Machine-learning estimates, not calculations

crystal & space group & case & theory & remark & result \\
\hline
GaSb (gallium antimonide) & F-43m, No. 216 & migration of the Sr_Ga–V_Ga pair, zinc-blende, doubly positive & ML-estimated DFT-r2SCAN & - & migration barrier 1.97 eV \\
wurtzite gallium nitride & P6_3mc, No. 186 & chromium–phosphorus defect pair (Cr_i–P_N) & ML-DFT-HSE06 & shallow levels aren't counted & transition level above valence band (+1/0) 2.74 eV \\
monoclinic ZrO2 & P21/c & Hf on Zr's site next to interstitial Co & surrogate DFT-HSE06 & shallow levels aren't counted & transition level above valence band (+2/+1) 2.68 eV \\
SiC & P63mc & Mn migration by the interstitial mechanism, 4H, charge +3 & ML-DFT-HSE06 & - & migration barrier 2.85 eV \\
θ-alumina & - & titanium–rhenium defect pair (TiAl–ReAl) & ML-estimated DFT-HSE06 & - & binding energy (positive if they attract) (Re_Al(+2) + Ti_Al(+1) → Re_Al–Ti_Al(+3)) -1.03 eV \\
HfO2 (hafnium oxide) & Pca2_1, No. 29 & yttrium interstitial migration, polar orthorhombic, singly positive & estimated DFT-r2SCAN & - & migration barrier 2.23 eV \\
SnO (tin monoxide) & P4/nmm, No. 129 & tungsten interstitial migration, tetragonal, doubly positive & ML-estimated DFT-r2SCAN & - & migration barrier 1.25 eV \\
wurtzite zinc oxide & - & vacancy–beryllium defect pair (VZn–BeZn) & ML-DFT-HSE06 & - & binding energy (positive if they attract) (Be_Zn(0) + v_Zn(-1) → Be_Zn–v_Zn(-1)) 0.46 eV \\
ZnTe & F-43m & Se on Te's site next to interstitial H & ML-DFT-HSE06 & shallow levels aren't counted & transition level above valence band (+1/-1) 1.17 eV \\
cubic gallium arsenide & - & selenium–hafnium defect pair (SeAs–HfGa) & ML-predicted DFT-HSE06 & - & binding energy (positive if they attract) (Fermi level at the valence band's top) -0.35 eV \\
Y2O3 (yttrium oxide) & Ia-3, No. 206 & aluminum interstitial migration, bixbyite, singly negative & ML-DFT-HSE06 & - & migration barrier 1.38 eV \\
ordered Hf0.5Zr0.5O2 & Pc, No. 7 & lithium–chromium defect pair (Li_i–Cr_i), atomically ordered alloy & ML-DFT-HSE06 & - & binding energy (positive if they attract) (Cr_i(+4) + Li_i(+1) → Cr_i–Li_i(+5)) -0.34 eV \\
diamond cubic Si & Fd-3m & Ag on Si's site next to Pd on Si's site & ML-predicted DFT-HSE06 & shallow levels aren't counted & transition level above valence band (+1/0) 0.32 eV \\
2H-tungsten diselenide & P6_3/mmc, No. 194 & zinc–sulfur defect pair (ZnW–SSe) & ML-estimated DFT-HSE06 & shallow levels aren't counted & transition level above valence band (-2/-3) 1.21 eV \\
tungstenite (tungsten disulfide) & P6_3/mmc, No. 194 & fluorine–chlorine defect pair (FS–ClS) & ML-estimated DFT-HSE06 & - & binding energy (positive if they attract) (Cl_S(+1) + F_S(+1) → Cl_S–F_S(+2)) -0.18 eV \\
β-gallium oxide & C2/m, No. 12 & molybdenum–molybdenum defect pair (MoGa–MoGa) & ML-predicted DFT-HSE06 & - & binding energy (positive if they attract) (between neutral defects) 0.19 eV \\
GeO2 (germanium dioxide) & P4_2/mnm, No. 136 & manganese interstitial migration, rutile, doubly positive & estimated DFT-r2SCAN & - & migration barrier 0.56 eV \\
anatase TiO2 & I41/amd & Lu on Ti's site next to Sc on Ti's site & ML-predicted DFT-HSE06 & shallow levels aren't counted & transition level above valence band (+1/0) 0.76 eV \\
InGaZnO4 (IGZO) & P2/m, No. 10 & magnesium–lutetium defect pair (MgZn–LuGa), atomically ordered alloy & ML-DFT-HSE06 & - & binding energy (positive if they attract) (Fermi level at mid-gap) 0.01 eV \\
diamond (carbon) & - & sodium–nitrogen defect pair (Na_i–N_C) & ML-estimated DFT-HSE06 & - & binding energy (positive if they attract) (between neutral defects) 3.41 eV \\
rutile tin dioxide & - & calcium–carbon defect pair (CaSn–CO) & ML-DFT-HSE06 & - & binding energy (positive if they attract) (between neutral defects) 5.76 eV \\
cuprite (cuprous oxide) & - & manganese–bromine defect pair (Mn_i–Br_O) & surrogate DFT-HSE06 & - & binding energy (positive if they attract) (Fermi level at the conduction band's bottom) 0.2 eV \\
w-aluminum nitride & - & tin–silicon defect pair (SnAl–SiAl) & surrogate DFT-HSE06 & shallow levels aren't counted & transition level below conduction band (+2/0) 1.73 eV \\
CuAu-type In0.5Ga0.5As & - & potassium–manganese defect pair (K_i–Mn_Ga), atomically ordered alloy & estimated DFT-HSE06 & - & binding energy (positive if they attract) (Mn_Ga(-1) + K_i(+1) → Mn_Ga–K_i(0)) 0.44 eV \\